Estimates, from a fitted model

compound | ML-estimated band gap energy [eV]
Na0.92Ag0.08SbSe2 = 1.36
BaCdSnGeSe6 = 1.96
BeAg2SnTe4 = 0.91
Mg2SiS6 = 3.42
Mg8Zn8SeO15 = 3.95
tetragonal Mg2GeIn4S10 (space group P42/mbc) = 2.59
CsCd4Ga5Se12 = 2.28
SrICl = 5.86
PtB2O3F2 = 2.91
RbRe3InO8 = 1.03
MgS0.1O0.9 = 6.42
rhombohedral PbBi0.21Sb1.79Te4 (space group R-3m) = 0.23
Sr3FeS4Cl = 1.56
Ir0.85S0.15P2 = 1.06
Hf3Tl4Se14 = 1.11
BaBi4Se7 = 0.50
AgY2F12 = 2.77
BI3Sn0.18O8.82 = 3.57
BaNi(CO3)2 = 4.21
Lu0.55Er0.45VO4 = 3.64
CaBa2P2 = 1.68
KCr2BiO5 = 1.75
HgTe0.94Se0.06Br = 1.91
Cd2.85Zn0.15BeTe4 = 2.04
Eu5Cd2Sb5Se = 0.45
B0.05Ge0.95 = 0.58
Sr6Sc4Ge3C3 = 0.62
Cu3Nb0.99V0.01Te2S2 = 1.65
TlAl7S11 = 3.36
Mg0.86Zn0.14O = 6.50
Cs0.8Rb0.2Sb2S4 = 2.02
SnO1.8Se0.2 = 2.71